These notes report only estimates from a machine-learned model of what the named methods would give, not calculations or measurements. Some random noise has been added.

Estimated relaxed separation energy per unit area for SiC(11-20) (4H structure) covered first with F at 1/2 monolayer coverage and then with Cu(001) (remark: not checked against measurements) (surrogate r2SCAN): 1.1 J/m2.
Result for an extra Zr atom between lattice sites in the first coordination shell of a single Si atom replacing O in α-Al2O3, surrogate HSE06 level, pair dissociation energy (energy needed to split the neutral pair into isolated neutral defects): 5.6 eV.
The value we adopt for the surrogate HSE06 defect-defect binding energy of a defect pair in silicon with substitutional Ba next to vanadium substituting for Si (remark: all defects neutral) is 3.2 eV.
Within the surrogate r2SCAN+rVV10 approximation, the relaxed work of separation (cost per unit area of detaching the film, with the impurity on the more favourable face) for Ce(111) bonded to TiSi2(111) (C54 structure) with an amount of C equivalent to 1.29 ML in between (remark: this method has passed no lab check, and failed one on pairs that react) takes the value 1.6 J/m2.
